Values estimated by a neural network for known or invented materials (not first-principles results):

With ML-r²SCAN+rVV10, we obtain for non-crystalline Mg46Sr4O50 (remark: a learned potential made the glass) a material density of 3.10 g/cm^3.